ML estimates (not simulated directly)

1. AlRhFeTi (#216), absolute temperature 300 K: ML-r2SCAN meta-GGA isotopically pure lattice thermal conductivity 42 W/(m K)
2. MnBaAsF (#129), absolute temperature 300 K: ML-r2SCAN meta-GGA isotopically pure lattice thermal conductivity 6.4 W/(m K)